Learned estimates of DFT results for real and hypothetical materials (not simulated directly)

With ML-r2SCAN, we obtain for the point defect V_{Fe}^{×} in Li7Fe2Co2AgS8 in R32, no. 155 (Fe-rich) a formation energy of 1.27 eV. With ML-RPBE, we obtain for the (0001) surface of Cs2Ni2Ag in R-3m an adsorption energy of S by RPBE of -1.25 eV.